Throughout this document, values are a machine-learned model's estimates of what the named functional would produce, not calculations or measurements. Some random noise has been added.

Method: ML-estimated HSE06; property: binding energy Eb (neutral defects, > 0 is attractive); structure: a nickel–sulfur defect pair (Ni_i–S_N) in wurtzite gallium mononitride; value: 0.86 eV.
The short answer is that the ML-estimated HSE06 binding energy of the complex (energy cost of separating the pair) for neutral defects for interstitial Pd next to interstitial Ti in zinc-blende GaAs (F-43m) is 1.12 eV.
Question: For a B-for-Al substitution paired with a N-for-O substitution (BAl–NO) in θ-Al$_{2}$O$_{3}$ (C2/m, no. 12), what is the E$_{bind}$ for neutral defects (energy released on pairing) in ML-estimated HSE06? Answer: about 0.5 eV.
For the binding energy Eb (neutral defects, positive means attraction) for the (Ca_N–Hf_i) defect complex in sinoite (Si2N2O), the ML-estimated HSE06 value is 3.68 eV.
For the binding energy (positive if they attract) (between neutral defects) for iron on the gallium site paired with vanadium on the zinc site in monoclinic InGaZnO4 (P2/m, modeled as an ordered alloy), the ML-estimated HSE06 value is 1.2 eV.
According to ML-estimated HSE06, the E_bind (> 0 is attractive) for neutral defects for O on S's site next to interstitial Ta in 2H-MoS2 (P63/mmc) equals about 1.4 eV.
With exchange and correlation described by ML-estimated HSE06, the binding energy (positive = bound) for neutral pair from neutral constituents for vanadium on Ge's site next to interstitial Nb in alpha-quartz GeO2 (P3121) is 1.8 eV.
Our ML-estimated HSE06 estimate of the binding energy (positive if they attract) (between neutral defects) for C incorporated on the N sublattice next to an Au interstitial in 2H-aluminium nitride is 2.3 eV.
